Estimates, from a fitted model

# ML-estimated bandgap [electron-volts]; ML-estimated highest phonon frequency [cm-1]; ML-estimated bulk modulus K [gigapascals]; ML-estimated Debye temperature [kelvins]
Hg2GeS0.2Te3.8, 0.61 291 32.0 140
CsSbP2O6, 4.1 1128 27.0 260
Er2MnO4, 3.7 632 148 390
Ga0.8Sb0.3Cd0.7Te0.2, 0.54 204 48.0 190
Ga0.38Al0.62As, 2.2 376 75 360
EuV0.97P0.03O4 (I41/amd, #141), 3.3 899 123 380
Fe3B(SO)3, 1.4 1070 60 350
In2Bi4Hg4S13, 1.5 322 42.3 180
KRbIrBr6, 1.4 237 13.5 110
ZnAg2GeSe4, 1.6 273 51 200
Sr2Ta0.1Nb0.9GaO6, 3.8 825 162 450
Ga0.95Bi0.05Mo4Se8, 0.54 346 85 280
NaPPbO4, 4.4 1062 45.6 310
Cd6SeO5 (C2/m, #12), 1.8 404 122 290
SnTe2Br12, 2.4 253 10.1 110
Cs2Sn0.97In0.03I5.93, 1.3 171 10.4 98
SrCuSe2, 1.0 207 51 220
HfW3S8, 1.4 435 59 250
SrS0.9O0.1, 4.1 257 57 320
Yb2Sr6Ti4O17, 3.5 760 152 490
La1.99K0.01O3, 5.5 445 109 340
CeLi2KAs2CO7, 3.1 1239 56 360
La3Ho0.7Tm0.3S6, 2.2 333 76 280
Sc0.2Y3.8GaSbS9, 2.1 403 66 300
LiZn2Cl5 (C2/c, #15), 6.0 402 18.3 210
Fe1.95Ga0.05O3, 2.2 649 210 580
Lu2MgS6Ti, 1.2 379 72 300
ZnBi2S4, 1.4 327 36.8 200
Al0.52Ga0.48N, 4.6 759 207 750
AgHo(TiO3)2, 2.8 786 174 460
Ba2NdYbTe5, 1.2 174 36.2 170
Mg0.08Cd0.92BiBrO2, 2.9 536 47.5 200